Approximate values from a learned model for known or invented materials (not calculations).

With ML-r2SCAN with hybrid band edges, we obtain for an amorphous Er0.9Sc0.1O0.91N0.39/single-layer MoSe2 gate stack (remark: a learned potential made the glass; this method failed a lab check; 4f levels left out) a ΔEc (Er0.9Sc0.1O0.91N0.39 minus MoSe2) of 2.4 eV.
With ML-r2SCAN with hybrid band edges, we obtain for an amorphous Ta0.6La0.4O2.1/InSb gate stack (remark: a learned potential made the glass; this method failed a lab check) a ΔEc (Ta0.6La0.4O2.1 minus InSb) of 2.9 eV.
With ML-r2SCAN with hybrid band edges, we obtain for an amorphous Y0.8Sm0.2O1.5/single-layer WSe2 gate stack (remark: a learned potential made the glass; this method failed a lab check; 4f levels left out) a ΔEc (Y0.8Sm0.2O1.5 minus WSe2) of 2.7 eV.
Calculations on amorphous Zn0.7Si0.3O1.3 on Si with ML-r2SCAN with hybrid band edges (remark: a learned potential made the glass; this method failed a lab check) yield a ΔEc (Zn0.7Si0.3O1.3 minus Si) of 0.1 eV.
Calculations on amorphous HfO2 on monolayer WSe2 with ML-r2SCAN with hybrid band edges (remark: a learned potential made the glass; this method failed a lab check) yield a ΔEc (HfO2 minus WSe2) of 1.5 eV.
With ML-r2SCAN with hybrid band edges, we obtain for an amorphous Nb0.7Hf0.3O2.35/single-layer WS2 gate stack (remark: a learned potential made the glass; this method failed a lab check) a ΔEc (Nb0.7Hf0.3O2.35 minus WS2) of 0.2 eV.
With ML-r2SCAN with hybrid band edges, we obtain for an amorphous Sc0.6Al0.4O1.5/single-layer WS2 gate stack (remark: a learned potential made the glass; this method failed a lab check) a ΔEc (Sc0.6Al0.4O1.5 minus WS2) of 2.3 eV.
With ML-r2SCAN with hybrid band edges, we obtain for an amorphous Hf0.3Ge0.7O2/single-layer WS2 gate stack (remark: a learned potential made the glass; this method failed a lab check) a ΔEc (Ge0.7Hf0.3O2 minus WS2) of 0.7 eV.
With ML-r2SCAN with hybrid band edges, we obtain for amorphous Si0.8Al0.2O1.63P0.18 on Si (remark: a learned potential made the glass; this method failed a lab check) a ΔEc (Si0.8Al0.2O1.63P0.18 minus Si) of 2.9 eV.
With ML-r2SCAN with hybrid band edges, we obtain for an amorphous La0.5Zr0.5O1.5N0.17/GaN gate stack (remark: a learned potential made the glass; this method failed a lab check) a ΔEc (La0.5Zr0.5O1.5N0.17 minus GaN) of 1.5 eV.
Calculations on an amorphous Ge2Tm2O7/GaN gate stack with ML-r2SCAN with hybrid band edges (remark: a learned potential made the glass; this method failed a lab check; 4f levels left out) yield a ΔEc (Ge2Tm2O7 minus GaN) of 1.3 eV.
With ML-r2SCAN with hybrid band edges, we obtain for amorphous MgZnO2 on GaAs (remark: a learned potential made the glass; this method failed a lab check) a ΔEc (MgZnO2 minus GaAs) of 0.3 eV.
Calculations on an amorphous Ti0.8La0.2O1.9/InAs gate stack with ML-r2SCAN with hybrid band edges (remark: a learned potential made the glass; this method failed a lab check) yield a ΔEc (Ti0.8La0.2O1.9 minus InAs) of 2.2 eV.
With ML-r2SCAN with hybrid band edges, we obtain for amorphous Ba0.8P0.2O1.3 on GaN (remark: a learned potential made the glass; this method failed a lab check) a ΔEc (Ba0.8P0.2O1.3 minus GaN) of 1.5 eV.
Calculations on an amorphous Ga0.8Lu0.2O1.5/4H-SiC gate stack with ML-r2SCAN with hybrid band edges (remark: a learned potential made the glass; this method failed a lab check) yield a ΔEc (Ga0.8Lu0.2O1.5 minus 4H-SiC) of -0.7 eV.
With ML-r2SCAN with hybrid band edges, we obtain for an amorphous Si0.8Al0.2O1.38N0.35/GaN gate stack (remark: a learned potential made the glass; this method failed a lab check) a ΔEc (Si0.8Al0.2O1.38N0.35 minus GaN) of 3.5 eV.
With ML-r2SCAN with hybrid band edges, we obtain for an amorphous Lu0.8Ho0.2O1.09N0.27/4H-SiC gate stack (remark: a learned potential made the glass; this method failed a lab check; 4f levels left out) a ΔEc (Lu0.8Ho0.2O1.09N0.27 minus 4H-SiC) of -0.2 eV.
With ML-r2SCAN with hybrid band edges, we obtain for amorphous Ge0.8Er0.2O1.9 on 4H-SiC (remark: a learned potential made the glass; this method failed a lab check; 4f levels left out) a ΔEc (Ge0.8Er0.2O1.9 minus 4H-SiC) of 0.0 eV.
Calculations on amorphous Sm0.9Ga0.1O1.5 on 4H-SiC with ML-r2SCAN with hybrid band edges (remark: a learned potential made the glass; this method failed a lab check; 4f levels left out) yield a ΔEc (Sm0.9Ga0.1O1.5 minus 4H-SiC) of -0.3 eV.
Calculations on an amorphous Hf0.7Al0.3O1.85/AlGaAs2 gate stack with ML-r2SCAN with hybrid band edges (remark: a learned potential made the glass; this method failed a lab check) yield a ΔEc (Hf0.7Al0.3O1.85 minus AlGaAs2) of 1.5 eV.
With ML-r2SCAN with hybrid band edges, we obtain for an amorphous La0.6Al0.4O1.09P0.27/4H-SiC gate stack (remark: a learned potential made the glass; this method failed a lab check) a ΔEc (La0.6Al0.4O1.09P0.27 minus 4H-SiC) of 0.5 eV.
Calculations on an amorphous Al0.9Nd0.1O1.5/GaN gate stack with ML-r2SCAN with hybrid band edges (remark: a learned potential made the glass; this method failed a lab check; 4f levels left out) yield a ΔEc (Al0.9Nd0.1O1.5 minus GaN) of 2.5 eV.
With ML-r2SCAN with hybrid band edges, we obtain for an amorphous Ga0.6Al0.4O1.5/single-layer MoSe2 gate stack (remark: a learned potential made the glass; this method failed a lab check) a ΔEc (Ga0.6Al0.4O1.5 minus MoSe2) of 0.3 eV.
Calculations on an amorphous Si0.2Ti0.8O2/4H-SiC gate stack with ML-r2SCAN with hybrid band edges (remark: a learned potential made the glass; this method failed a lab check) yield a ΔEc (Ti0.8Si0.2O2 minus 4H-SiC) of 0.0 eV.